monoclinic RbLiCd3S4 in Cm, neutral sulfur vacancy, S-rich | ML-HSE06+D3 | formation energy: 2.46 eV
trigonal BaCuSi2BS7 in P31, neutral barium vacancy, Ba-rich | ML-r2SCAN meta-GGA | formation energy: 6.60 eV
orthorhombic PrMg3TlNi5 in Pmm2, neutral nickel vacancy, Ni-rich | ML-r2SCAN meta-GGA | formation energy: 0.21 eV
tetragonal Cs2CaF4 in I4/mmm, neutral cesium vacancy, Cs-rich | ML-r2SCAN meta-GGA | formation energy: 7.12 eV
In5As3S3 in Cm, neutral S vacancy, S-rich | ML-r²SCAN+rVV10 | formation energy: 2.04 eV
orthorhombic Y2CdSe4 in Imma, neutral selenium vacancy, Se-rich | ML-r²SCAN+rVV10 | formation energy: 3.41 eV
MnBa2WO6 in Fm-3m, neutral O vacancy, O-rich | ML-r2SCAN meta-GGA | formation energy: 5.80 eV
Pt3Ga2As in Pnma, neutral Ga vacancy, Ga-rich | ML-r2SCAN meta-GGA | formation energy: 1.88 eV
CaFe4Te7 in C2/c, neutral Te vacancy, Te-rich | ML-r2SCAN meta-GGA | formation energy: 1.68 eV
tetragonal SrNi2As2 in I4/mmm, neutral arsenic vacancy, As-rich | ML-r2SCAN meta-GGA | formation energy: 2.20 eV
γ′-Cu3Al, neutral aluminum vacancy, Al-rich | ML-r2SCAN meta-GGA | formation energy: 2.08 eV
monoclinic La2YPd2As4 in Cm, neutral yttrium vacancy, Y-rich | ML-r2SCAN meta-GGA | formation energy: 5.65 eV
BaSr2SnP4O15 in P-1, neutral Ba vacancy, Ba-rich | ML-r2SCAN meta-GGA | formation energy: 11.88 eV
Na2LiAgSe2 in Ibam, neutral Se vacancy, Se-rich | ML-r²SCAN+rVV10 | formation energy: 3.03 eV
Ga3BTe16Mo16Se16 in F-43m, neutral Te vacancy, Te-rich | ML-r2SCAN meta-GGA | formation energy: 2.54 eV
La5Mg5Sb3P2O5 in C2/c, neutral Sb vacancy, Sb-rich | ML-r2SCAN meta-GGA | formation energy: 3.43 eV
K3AuPb4 in Pmmn, neutral K vacancy, K-rich | ML-r2SCAN meta-GGA | formation energy: 1.45 eV
FrBiZnTe3 in Cmcm, neutral Te vacancy, Te-rich | ML-r²SCAN+rVV10 | formation energy: 1.79 eV
cubic TaNi2 in Fd-3m, neutral tantalum vacancy, Ta-rich | ML-r2SCAN meta-GGA | formation energy: 2.31 eV
tetragonal SrAgTeF in P4/nmm, neutral tellurium vacancy, Te-rich | ML-r2SCAN meta-GGA | formation energy: 2.20 eV
hexagonal YZnGa in P-62m, neutral gallium vacancy, Ga-rich | ML-r2SCAN meta-GGA | formation energy: 2.41 eV
cubic strontium monoxide (SrO) in Fm-3m, neutral oxygen vacancy, O-rich | ML-r²SCAN+rVV10 | formation energy: 7.01 eV
orthorhombic Si3HfRh2 in Cmcm, neutral rhodium vacancy, Rh-rich | ML-r2SCAN meta-GGA | formation energy: 2.46 eV
rhombohedral titanium(IV) oxide (TiO2) in R-3m, neutral titanium vacancy, Ti-rich | ML-r²SCAN+rVV10 | formation energy: 13.37 eV
orthorhombic Cr4GeB6 in Cmmm, neutral germanium vacancy, Ge-rich | ML-r2SCAN meta-GGA | formation energy: 0.66 eV
monoclinic Lu2NiCu in P21/m, neutral copper vacancy, Cu-rich | ML-r2SCAN meta-GGA | formation energy: 0.98 eV
monoclinic Li2Mg2US6 in C2/m, neutral sulfur vacancy, S-rich | ML-r²SCANh | formation energy: 1.92 eV
trigonal Cd2TeSe in P3m1, neutral tellurium vacancy, Te-rich | ML-r²SCAN+rVV10 | formation energy: 2.25 eV
Zr4C2BiP in P-6m2, neutral P vacancy, P-rich | ML-r2SCAN meta-GGA | formation energy: 2.82 eV
monoclinic Hf3Be6Nb8B2 in C2, neutral beryllium vacancy, Be-rich | ML-r2SCAN meta-GGA | formation energy: 2.28 eV
trigonal WFeBi2 in P3m1, neutral iron vacancy, Fe-rich | ML-r2SCAN meta-GGA | formation energy: 0.77 eV
cubic AuMg2 in Fm-3m, neutral gold vacancy, Au-rich | ML-r2SCAN meta-GGA | formation energy: 2.19 eV